Output of a DFT surrogate.

We ran ML-r2SCAN on a learned potential's paths on Nb_i migration in Nb3Au2 in I4/mmm (path: the easiest) and found that its migration barrier is 0.22 eV. We ran ML-r2SCAN on a learned potential's paths on barium vacancy diffusion in Ba3Bi2O6 in I4/mmm (ion charge: 2, path: the easiest) and found that its migration barrier is 1.16 eV. When yttrium vacancy diffusion in Y3Sb2Te in Immm (path: the easiest) is calculated with ML-r2SCAN+rVV10 on a learned potential's paths, the migration barrier is 2.19 eV. When zinc vacancy diffusion in La2ZnVO6 in P2_1/c (ion charge: 2, path: the easiest) is calculated with ML-r2SCAN+U on a learned potential's paths, the migration barrier is 1.81 eV. We ran ML-HSE06 on a learned potential's paths on chlorine vacancy diffusion in C9H21Cl2N3OPt in P-1 (ion charge: 1, path: the easiest) and found that its migration barrier is 0.96 eV. We ran ML-r2SCAN on a learned potential's paths on Y_i migration in YP in Fm-3m (ion charge: 3, path: the easiest) and found that its migration barrier is 1.55 eV. When selenium vacancy diffusion in Zr2Se3 in C2/c (ion charge: -2, path: the easiest) is calculated with ML-HSE06 on a learned potential's paths, the migration barrier is 1.67 eV. We ran ML-r2SCAN on a learned potential's paths on scandium vacancy diffusion in ScLuO3 in Pnma (ion charge: 3, path: the easiest) and found that its migration barrier is 2.84 eV. When Ca_i migration in Ca3Ga2O6 in I4/mmm (ion charge: 2, path: the easiest) is calculated with ML-r2SCAN on a learned potential's paths, the migration barrier is 0.48 eV. When fluorine vacancy diffusion in Sr5Mn4FeO12F5 in P6_3/m (ion charge: -1, path: the easiest) is calculated with ML-HSE06 on a learned potential's paths, the migration barrier is 0.87 eV. When Zn_i migration in NaTlZnF6 in P-31c (ion charge: 2, path: the easiest) is calculated with ML-r2SCAN on a learned potential's paths, the migration barrier is 0.93 eV. We ran ML-HSE06 on a learned potential's paths on cadmium vacancy diffusion in CdNi(SO4)2 in R-3 (ion charge: 2, path: the easiest) and found that its migration barrier is 2.18 eV.